Compound & Symmetry & Case & Functional & Remark & Result \\
\hline
tetragonal iron(II) fluoride (110) contacted by cubic TiRu(100) & - & - & ML-r²SCAN+rVV10 with HSE06 band edges & this method failed a lab check & electron barrier 2.09 eV \\
BeGeSi & P6̄m2 & - & ML-HSE06 & - & estimated band gap 0.00 eV \\
Pt₃Si₂ (101̄) & P2₁/m & - & ML-r2SCAN & - & work function 5.03 eV \\
RbTiPb3Se5 & C2/c & - & ML-r²SCAN+rVV10 & - & estimated band gap 0.55 eV \\
KₓNa₁₋ₓTaO₃ (x = 0.5)/calcium titanate heterojunction, pseudomorphic on AgNbO₃(001) & - & - & an ML model of a dielectric-dependent hybrid + spin-orbit coupling & this method failed a lab check & electron barrier from the first layer into the second 0.06 eV \\
amorphous Sb18Ge14As5Se63 & - & - & ML-HSE06 & a learned potential made the glass & estimated gap without tail states 2.21 eV \\
Pd2OBr2 & I41/amd & - & ML-r2SCAN & without LO-TO splitting & top optical phonon 599 cm-1 \\
amorphous Si14Sb11As11Te64 & - & - & ML-HSE06 & a learned potential made the glass & estimated gap without tail states 1.45 eV \\
Pt₃BeO₄ & Pm3̄n & - & ML-r2SCAN & - & bulk modulus 230 GPa \\
potassium tantalate/LaₓBi₁₋ₓGaO₃ (x = 0.5) heterojunction, pseudomorphic on LaAl₀.₅In₀.₅O₃(001) & - & - & an ML model of a dielectric-dependent hybrid + spin-orbit coupling & this method failed a lab check & electron barrier from the first layer into the second 1.02 eV \\
ordered Mg₀.₅Hg₀.₂₅Cd₀.₂₅S & I4̄2m & Nd_Mg defect & ML-HSE06 & further charges may be stable; 4f levels left out & transition level above valence band (+1/0) 2.55 eV \\
RhTl₄P₃O₁₄ & Pmma & neutral V_O defect, in the oxygen-rich limit & ML-r2SCAN & - & defect formation energy 0.97 eV \\